Neural-network predictions (not calculations).

1. Cu(001) on ZrO$_{2}$($\bar{1}$11) (baddeleyite structure): ML-r²SCAN+rVV10 with HSE06 band edges electron barrier 1.43 eV
2. Pb(111) on Ca-ended CaSnO3(010) (orthorhombic perovskite structure): ML-r²SCAN+rVV10 with HSE06 band edges electron barrier 0.75 eV
3. Re(0001) on CaO(110) (rock salt structure): ML-r²SCAN+rVV10 with HSE06 band edges electron barrier 1.86 eV
4. Ir(001) on Ca-ended CaTiO3(010) (orthorhombic perovskite structure): ML-r²SCAN+rVV10 with HSE06 band edges electron barrier 1.22 eV